{"compound": "intermetallic TiNiBi", "space_group": "Pnma", "method": "ML-r²SCAN", "predicted bandgap [eV]": 0.00}
{"compound": "SnGe7Te8", "space_group": "R3m", "system": "Al on Sn's site", "method": "ML-r2SCAN+rVV10 with HSE06 band edges", "remark": "further charges may be stable", "(0/+) thermodynamic transition level above the valence band edge [eV]": 0.32}